Estimates for ideal, clean interfaces

Crystal & Method & Remark & Ideal work of separation (W_sep) [J/m²] \\
\hline
RuS₂(100) covered by hexagonal CdS(101̄0) & surrogate r2SCAN+rVV10 & - & 0.76 \\
Zn₂SnO₄(011) [spinel (111)] covered by MoP₂(010) & surrogate r2SCAN+rVV10 & this method failed a lab check: work of separation & 2.16 \\
MoP(101̄0) covered by IrO₂(101) & surrogate r2SCAN+rVV10 & - & 2.7 \\
Ibam V6Si5(011) on P63/m Sr3GaN3(10-11) & surrogate r2SCAN+rVV10 & this method failed a lab check: work of separation & 2.24 \\